{"compound": "AsB₃O₆", "space_group": "C2/c", "system": "H-on-O substitution", "method": "ML-r²SCAN with HSE06 band edges", "remark": "further charges may be stable", "acceptor level (-1/0) above Ev [eV]": 3.8}